Fr2MoBr5Cl (Fmm2) by ML-r2SCAN+U+rVV10 => gap to the next-higher conduction band in the same spin channel 1.4 eV
CaRu5Sb2 (Cmmm) by ML-r2SCAN => absorptive part of the interband relative permittivity at 3 eV 16